Estimates for ideal, clean interfaces

| Crystal | Functional | Remark | Result |
|---|---|---|---|
| Cc Cu2GeSe3(010)/P-43m Cu3VS4(110) junction | ML-estimated r²SCAN+rVV10 | - | ideal work of separation (W_sep) 0.84 J/m2 |
| Fm-3m Ir2P(110) on Pnma MoO3(100) | ML-estimated r²SCAN+rVV10 | this method failed a lab check: work of separation | ideal work of separation (W_sep) 0.99 J/m2 |
| Fd-3m TiW(110) [bcc (110)]/P4/mmm TaRu(111) junction | ML-estimated r²SCAN+rVV10 | - | ideal work of separation (W_sep) 4.96 J/m2 |
| R3m GeTe(11-20)/Pnnm CaCl2(100) junction | ML-estimated r²SCAN+rVV10 | - | ideal work of separation (W_sep) 0.21 J/m2 |
| P-4m2 AlGaAs2(001) [zincblende (100)] on Fm-3m NaCl(100) | ML-estimated r²SCAN+rVV10 | - | ideal work of separation (W_sep) 0.38 J/m2 |
| Imma BaAg2(011)/I41/amd LuVO4(100) junction | ML-estimated r²SCAN+rVV10 | this method failed a lab check: work of separation | ideal work of separation (W_sep) 0.89 J/m2 |
| Cmcm LaRh(010)/Pm-3m Ca3PN(110) junction | ML-estimated r²SCAN+rVV10 | this method failed a lab check: work of separation | ideal work of separation (W_sep) 0.95 J/m2 |
| P6/mmm SrAg5(0001)/P63/mmc Hf(10-10) junction | ML-estimated r²SCAN+rVV10 | - | ideal work of separation (W_sep) 2.79 J/m2 |
| Fm-3m HoS(100)/P63/mmc TlInS2(10-10) junction | ML-estimated r²SCAN+rVV10 | this method failed a lab check: work of separation | ideal work of separation (W_sep) 0.96 J/m2 |
| Pd-terminated PdCoO2(0001) (delafossite structure) covered by Tl(0001) | ML-estimated r²SCAN+rVV10 | this method has passed no lab check, and failed one on pairs that react | separation work 2.91 J/m2 |
| P42/nmc HfO2(001) on Ima2 Ca2Al2O5(010) | ML-estimated r²SCAN+rVV10 | - | ideal work of separation (W_sep) 2.09 J/m2 |
| Pnma IrSi(011)/P4/mmm TiAlN2(001) [rock salt (100)] junction | ML-estimated r²SCAN+rVV10 | - | ideal work of separation (W_sep) 2.55 J/m2 |
| Cmc21 BaMgF4(010)/Fd-3m Y2Ti2O7(110) junction | ML-estimated r²SCAN+rVV10 | - | ideal work of separation (W_sep) 0.74 J/m2 |
| P6/mmm YGa2(0001)/Fm-3m La(111) junction | ML-estimated r²SCAN+rVV10 | - | ideal work of separation (W_sep) 2.47 J/m2 |
| Pm-3m Ti3AlN(100)/Fm-3m LiBr(100) junction | ML-estimated r²SCAN+rVV10 | this method failed a lab check: work of separation | ideal work of separation (W_sep) 0.59 J/m2 |
| P6422 TaSi2(10-10)/P42/mnm CoF2(100) junction | ML-estimated r²SCAN+rVV10 | this method failed a lab check: work of separation | ideal work of separation (W_sep) 1.95 J/m2 |
| Cmcm ZrSi(010)/P21212 Pd7Se4(100) junction | ML-estimated r²SCAN+rVV10 | - | ideal work of separation (W_sep) 2.61 J/m2 |
| P4/mmm MnGa(001)/P63/mmc Ta3AlC2(0001) junction | ML-estimated r²SCAN+rVV10 | - | ideal work of separation (W_sep) 4.75 J/m2 |
| Fm-3m Rh(110)/I4/mmm Ba2ZnN2(101) junction | ML-estimated r²SCAN+rVV10 | this method failed a lab check: work of separation | ideal work of separation (W_sep) 2 J/m2 |
| C2/m TiO(001)/Cmcm SrSn(001) junction | ML-estimated r²SCAN+rVV10 | - | ideal work of separation (W_sep) 1.35 J/m2 |
| Pm-3m Ba3SnO(100)/I4/mmm MoSi2(110) junction | ML-estimated r²SCAN+rVV10 | - | ideal work of separation (W_sep) 1.72 J/m2 |
| Pm-3n Mo3Ge(100)/Pm-3m SrMg(111) junction | ML-estimated r²SCAN+rVV10 | - | ideal work of separation (W_sep) 2.33 J/m2 |
| Fm-3m NbN(100)/Cmcm Pd3S(111) junction | ML-estimated r²SCAN+rVV10 | - | ideal work of separation (W_sep) 2.33 J/m2 |
| Fm-3m ErSb(100) on P-3m1 Ag2F(01-11) | ML-estimated r²SCAN+rVV10 | - | ideal work of separation (W_sep) 1.51 J/m2 |